ML-HSE06+SOC gives Al0.5Ga0.5As0.625P0.375/Hg0.3125Zn0.6875S0.5Se0.5 on GaAs0.75Sb0.25(110) (remark: this method failed a lab check) a valence band offset of Al₀.₅Ga₀.₅As₀.₆₂₅P₀.₃₇₅ with respect to Hg₀.₃₁₂₅Zn₀.₆₈₇₅S₀.₅Se₀.₅ of 0.59 eV.

ML-DFT-r2SCAN gives Sc₃PtGa₃Ge₂ (space group P6̄2m) a predicted bandgap of 0.00 eV.

ML-DFT-r2SCAN predicts that amorphous SiO2/HfO2 with an oxide layer of 75% Ho and 25% Eu (remark: a learned potential made the glass; this method failed a lab check; the HfO2 is largely crystalline) has a shift in threshold voltage of -0.374 V.

ML-r2SCAN+rVV10 with HSE06 band edges gives monolayer MoSi2N4 on Al(110) (remark: this method failed a lab check) an n-type Schottky barrier of 0.23 eV.

ML-DFT-r2SCAN gives Sn₃(SbO₄)F₃ (space group R3) a low-frequency dielectric constant of 14.2.

ML-RPBE gives the (101) surface of Ca₆La₅Tm₂Pd₈Ru₂ (space group P4/mmm) an OH adsorption energy (RPBE) of -1.87 eV.

an ML model of a dielectric-dependent hybrid+SOC predicts that β-Al1.5Ga0.5O3/β-Al0.75Ga1.25O3 on β-Al0.25Ga1.75O3(010) (remark: this method failed a lab check) has a conduction band offset of β-Al₀.₇₅Ga₁.₂₅O₃ with respect to β-Al₁.₅Ga₀.₅O₃ of -0.71 eV.

ML-DFT-r2SCAN predicts that molybdenum sesquisulfide deposited on cadmium telluride (110) has an energy per unit interface area of 0.47 J/m^2.

ML-DFT-r2SCAN predicts that Pd in Au at 450 K has a Gibbs energy of GB segregation of -0.05 eV.

ML-r2SCAN+rVV10 with HSE06 band edges predicts that a tetragonal ruthenium dioxide (101)/cubic indium phosphide (110) Schottky contact (remark: this method failed a lab check) has an n-type Schottky barrier of 0.50 eV.

ML-DFT-r2SCAN predicts that YGa₃MoO₉ (space group C2/m) has a predicted bandgap of 2.34 eV.

ML-DFT-r2SCAN predicts that ScNi₂Ga deposited on diamond (111) has an energy per unit interface area of 2.83 J/m^2.

ML-r2SCAN+rVV10 predicts that Hg₄BeTe₅ (space group I4̄) has an electron effective mass of 0.051 m0.

ML-DFT-r2SCAN gives the (210) surface of DyHg₆ (space group P4/mmm) a specific surface energy of 0.52 J/m^2.

ML-DFT-r2SCAN predicts that Ca₂ZrTiN₄ (space group P2/m) has a hole eff. mass of 0.48 m0.

an ML model of an optimally tuned hybrid with spin-orbit coupling predicts that NaSi₂N₃ (space group Cmc2₁) has a predicted bandgap of 6.74 eV.